{"formula": "Os (0001) deposited on BeO (10−10)", "xc": "ML-r²SCAN+rVV10 with HSE06 band edges", "electron barrier [eV]": 5.64}